Properties predicted by machine learning for materials that may not exist (not first-principles results)

[ML-hybrid DFT (HSE06)] YSbO4 [P21/c]: predicted direct band gap with SOC = 4.5 eV
[ML-hybrid DFT (HSE06)] MgSc2O4 [Pnma]: predicted direct band gap with SOC = 5.4 eV
[ML-r²SCAN+rVV10] Cs3LiHf2Te6 [C2/m]: predicted direct band gap with SOC = 1.2 eV
[ML-DFT (r2SCAN)] Ca7Y4Cr7Bi7O40 [Pbca]: predicted direct band gap with SOC = 0.5 eV
[ML-hybrid DFT (HSE06)] InHfF5 [P21/c]: predicted direct band gap with SOC = 4.4 eV
[ML-hybrid DFT (HSE06)] Li6OSe2 [I4/mmm]: predicted direct band gap with SOC = 4.4 eV
[ML-hybrid DFT (HSE06)] Na2ZnSnSe4 [I-42m]: predicted direct band gap with SOC = 2.1 eV
[ML-r²SCAN+rVV10] BaCa2Ga2S6 [I-4]: predicted direct band gap with SOC = 3.2 eV
[ML-DFT (r2SCAN)] SrTiSi3O9 [P-3m1]: predicted direct band gap with SOC = 3.6 eV
[ML-r²SCAN+rVV10] C4H12I4PtSe2 [P21/c]: predicted direct band gap with SOC = 1.4 eV
[ML-hybrid DFT (HSE06)] Ca2Pt3O8 [R-3m]: predicted direct band gap with SOC = 3.0 eV
[ML-hybrid DFT (HSE06)] P4Se3S3 [P21/m]: predicted direct band gap with SOC = 1.7 eV
[ML-r²SCAN+rVV10] Sr2CdSbAs [P21/m]: predicted direct band gap with SOC = 0.8 eV
[ML-r²SCAN+rVV10] PbY2S4 [Pnma]: predicted direct band gap with SOC = 2.5 eV
[ML-DFT (r2SCAN)] MgNbVIr3Sb3 [Cm]: predicted direct band gap with SOC = 0.8 eV
[ML-GW (G0W0@r²SCAN)] C3H8S2 [P21/c]: predicted direct band gap with SOC = 6.8 eV